Estimates, from a fitted model

# ML-estimated band gap energy [eV]
Ga0.9La0.1Te | 1.08
Cu0.78Ga0.78In0.22Se2 | 1.46
Dy0.75Er0.25FeO3 | 1.97
Lu4Ag2GeCd3Se12 | 1.59
PtSe0.8S1.2 | 0.83
TmP2BiO8 | 4.38
P2S7TlY | 2.65
LiSi2As3 | 1.66
NaPrZr2Se6 | 1.21
K7SbS6 | 2.59
SrAl2Se2S2 | 4.35
Bi(TaO3)3 | 3.25
GaAs0.99N0.01 | 1.31
Li2MgSnSe4 | 2.28
ZnAg2(AsS3)2 | 1.99
orthorhombic BaSnHgSe4 [Ama2, #40] | 2.21
Rb2La2Sc2ZnSe8 | 2.01
Hf0.4Zr0.6O3 | 4.69
Ba2LaPO6 | 5.68
BaK2S6Sn2 | 2.65
LuTa3O9 | 4.13
GdAgO2 | 3.64
Zr(SnO2)2 | 2.32
BaMn0.92Zr0.08O3 | 2.31